Surrogate-model predictions for possibly hypothetical materials (not simulated directly):

Fr<sub>2</sub>TlNaF<sub>6</sub> (Fm-3m), neutral V<sub>F</sub> center, fluorine chemical potential at its upper limit | ML-r2SCAN | formation energy E<sub>f</sub> 3.7 eV
InIrTe (P3m1), neutral V<sub>Te</sub> center, tellurium chemical potential at its upper limit | ML-r2SCAN | formation energy E<sub>f</sub> 2.2 eV
Cu<sub>2</sub>InRuO<sub>6</sub> (C2/c), neutral V<sub>Cu</sub> center, copper chemical potential at its upper limit | ML-r2SCAN | formation energy E<sub>f</sub> 2.6 eV
Ra2LuTaO6 (Fm-3m), neutral O vacancy, O-rich | ML-r2SCAN+rVV10 | formation energy E<sub>f</sub> 7.2 eV
CeYGe (Pnma), neutral V<sub>Ce</sub> center, cerium chemical potential at its upper limit | ML-r2SCAN | formation energy E<sub>f</sub> 2.0 eV
Sr<sub>2</sub>Mg<sub>2</sub>Cu (C2/c), neutral V<sub>Sr</sub> center, strontium chemical potential at its upper limit | ML-r2SCAN | formation energy E<sub>f</sub> 1.5 eV
Ti6IrN4 (Cmcm), neutral Ti vacancy, Ti-rich | ML-r2SCAN | formation energy E<sub>f</sub> 2.8 eV
Zr<sub>2</sub>MnLa (P2<sub>1</sub>), neutral V<sub>Mn</sub> center, manganese chemical potential at its upper limit | ML-r2SCAN | formation energy E<sub>f</sub> 1.1 eV
Sr<sub>3</sub>GaTi<sub>2</sub>O<sub>9</sub> (P-3m1), neutral V<sub>O</sub> center, oxygen chemical potential at its upper limit | ML-r2SCAN | formation energy E<sub>f</sub> -0.3 eV
MnTiF<sub>6</sub> (R-3), neutral V<sub>F</sub> center, fluorine chemical potential at its upper limit | ML-r2SCAN | formation energy E<sub>f</sub> 5.7 eV
Ge<sub>5</sub>Te<sub>2</sub>Se<sub>8</sub> (I-4), neutral V<sub>Ge</sub> center, germanium chemical potential at its upper limit | ML-r2SCAN | formation energy E<sub>f</sub> 1.3 eV
MgGa4HfN6 (C2/m), neutral N vacancy, N-rich | ML-r2SCAN | formation energy E<sub>f</sub> 2.8 eV
MgZrHf3O9 (P-6c2), neutral O vacancy, O-rich | ML-r2SCAN | formation energy E<sub>f</sub> 6.5 eV
Dy<sub>4</sub>CrGa<sub>3</sub>Cu<sub>4</sub>Si<sub>3</sub>Bi (I4/mmm), neutral V<sub>Dy</sub> center, dysprosium chemical potential at its upper limit | ML-r2SCAN | formation energy E<sub>f</sub> 3.8 eV
ErZn2VO6 (P-1), neutral O vacancy, O-rich | ML-r2SCAN | formation energy E<sub>f</sub> 4.4 eV
CuMgSiO4 (P63), neutral Cu vacancy, Cu-rich | ML-r2SCAN | formation energy E<sub>f</sub> 3.3 eV